Estimates, from a fitted model

Each compound, then its ML-estimated enthalpy of formation ΔH_f [eV/atom]
Rh₅Tl is 0.06
Ca₁₀V₃Co₂H₃O₂₁ is -2.71
manganese triiodide is -0.61
Sr2HfCrClO5 is -3.14
Ba₃FeHS₃O₁₄ is -2.26
Ta₀.₉₉Nb₀.₀₁C₀.₉₉₆ is -0.75
erbium trihydride is -0.62
TiRh₂ is -0.62
CdSi (Cmcm) is 0.09
PdAs is -0.40
Bi₀.₁₅₂₅Sb₀.₄₅₇₅Pd₀.₉₉S₀.₄ is -0.45
TaRu₂ is -0.21
HfWO₄ is -2.87
selenium monoxide (P6₃/mmc) is -0.53
Cu₂F is -0.85
Be(AlH₄)₂ is -0.03
Si₀.₀₆Ta₁.₉₄H₀.₉₄ is -0.16
CuSnS₂ is -0.46
AlCu₂Cl₇ is -1.18
Ti3Ga2 is -0.44
La₇Mg₂Ga₃Ni₄Ir₆ is -0.63
Ag₄C₆S₂ is 0.42
Ca₃P₅ is -1.01
FeMoF₆ is -2.60